Surrogate-model predictions

Pt(001) on top of Mo-terminated Mo3Si(001) was studied in surrogate r2SCAN+rVV10 (remark: this method has passed no lab check, and failed one on pairs that react), where its work of separation equals 5.08 J/m².

Within surrogate r2SCAN+rVV10, an orthorhombic Nb2B3(010)/orthorhombic Mg2SiO4(100) stack (remark: this method failed a lab check: work of separation) is found to have a work of separation of 1.4 J/m².